About these data: all values are estimated by a machine-learned model of the named method and are neither calculated nor measured. Some random noise has been added.

Checked the surrogate r2SCAN+rVV10 relaxed adhesion energy (work per area to split the interface, minimized over which surface keeps the impurity) for a layer of Nb(110) on a substrate of Ti-ended Ti2AlN(0001) with 9.2 Ti atoms per square nanometre sandwiched between them (remark: this method has passed no lab check, and failed one on pairs that react) and got about 3.7 J/m2.
Note on NiAl(110)/Hf-ended SrHfO3(101) with 13.6 atoms/nm² of C between film and substrate (remark: not checked against measurements): relaxed work of separation with surrogate DFT (r2SCAN) is 0.0 J/m2.
For the dopant-decorated vacancy GaV in Si after capturing W at an interstitial site, surrogate hybrid DFT (HSE06) gives the interstitial trapping energy (energy before capture minus energy after, neutral charge states throughout) as 3.05 eV.
Using surrogate hybrid DFT (HSE06), we find that the E_b for neutral pair from neutral constituents (energy cost of separating the pair) for S on O's site next to interstitial Mn in β-Ga2O3 (C2/m) is -0.45 eV.
For a vacancy with one Be on neighbouring lattice sites in silicon with a single S interstitial attached (remark: all defects neutral), the interstitial trapping energy expected from surrogate hybrid DFT (HSE06) is about 6.1 eV.
For reference, the surrogate hybrid DFT (HSE06) full dissociation energy (cost of separating the cluster into a vacancy and individual dopants, all neutral) for the BiSe3V complex in diamond-cubic Ge is 8.2 eV.
System: Te on O's site next to interstitial Fe in alpha-quartz GeO2 (P3121); functional: surrogate hybrid DFT (HSE06); E$_{bind}$ (energy released on pairing) for neutral pair from neutral constituents: -0.1 eV.
Density functional theory with surrogate hybrid DFT (HSE06) puts the binding energy of the added interstitial for the O_i defect bound to the vacancy-centred Ga3V cluster in α-Ge (remark: all defects neutral) at 3.3 eV.
Based on surrogate r2SCAN+rVV10, the separation energy per unit area (after relaxation, impurity kept on the side that minimizes the energy) for the CuAu(101)/TaC(001) interface after the addition of a sheet density of 8.8e14 Mn atoms per cm² (remark: this method has passed no lab check, and failed one on pairs that react) is estimated at about 3.4 J/m2.
We consider Al at a site normally held by Si at the Pt2Si (ThH2 type)/Si(111) interface (remark: an idealized interface), for which the surrogate DFT (r2SCAN) interfacial segregation energy is -1.07 eV.
The complex binding energy for neutral defects (isolated defects minus complex) obtained with surrogate hybrid DFT (HSE06) for Zn on Si's site next to interstitial vanadium in diamond cubic Si (Fd-3m) is 2.4 eV.
The surrogate DFT (r2SCAN) number for the best-site segregation energy (interface minus semiconductor interior) of a single Na interstitial at the interface of amorphous Sc0.9Al0.1O1.5 on Si(100) (remark: an idealized interface; a learned potential made the glass) is -3.4 eV.
For a cluster of one Sn and one C substituted next to a vacancy in diamond-cubic Ge (Fd-3m), we find the surrogate hybrid DFT (HSE06) total binding energy (neutral cluster relative to all its separate neutral parts, positive if bound) to be 1.07 eV.
Note on the (v<sub>Al</sub> + Na<sub>i</sub>) complex in alpha-alumina (R-3c, No. 167): binding energy (positive if they attract) (between neutral defects) with surrogate hybrid DFT (HSE06) is 9.37 eV.
Q: What is the surrogate DFT (r2SCAN) segregation energy for Zn at a site normally held by Si placed at the TiAl2-on-Si(111) interface (remark: an idealized interface)? A: -2.6 eV.
The surrogate DFT (r2SCAN) prediction for the work of separation (relaxed separated slabs minus the joined interface, per unit area, with the impurity on its preferred side) of the Tl(0001)/polar orthorhombic hafnia-type HfO2(210) boundary decorated with F at 3.67 monolayer coverage (remark: not checked against measurements) is 1.1 J/m2.
